# Learned estimates of DFT results for possibly hypothetical materials (not calculations)

We ran ML-DFT (r2SCAN) on a (130)-oriented surface of Sc2CuN in No. 63 and found that its E_ads of OOH (r2SCAN) is 1.47 eV.
We ran ML-DFT (r2SCAN) on a (101)-oriented surface of Mg3Ge in No. 140 and found that its adsorption energy E_ads of H at the r2SCAN level is -0.42 eV.
We ran ML-RPBE on a (11-3)-oriented surface of HfPd3Si2 in No. 12 and found that its E_ads of CO (RPBE) is -1.07 eV.
When a (0001)-oriented surface of La3Rh13B2 in No. 191 is calculated with an ML model of the study of adsorption in HSE06+D4 (starting from r²SCAN's structures), the H* adsorption energy ΔE_ads (hybrid DFT, HSE06+D4) is -1.06 eV.
We ran an ML model of the study of adsorption in HSE06 (starting from r²SCAN's structures) on a (01-12)-oriented surface of BaSrO2 in No. 152 and found that its HSE06 adsorption energy of H is -0.40 eV.
When a (10-10)-oriented surface of Sr3SbP2 in No. 189 is calculated with an ML model of the study of adsorption in HSE06 (starting from r²SCAN's structures), the HSE06 adsorption energy of S is -1.51 eV.
When a (0001)-oriented surface of Ti2PSe2 in No. 166 is calculated with an ML model of the study of adsorption in HSE06+D4 (starting from r²SCAN's structures), the OH adsorption energy (HSE06+D4) is 1.58 eV.
We ran ML-DFT (r2SCAN) on a (10-14)-oriented surface of Sc2Fe3Ir in No. 166 and found that its E_ads of HCOO (r2SCAN) is -3.82 eV.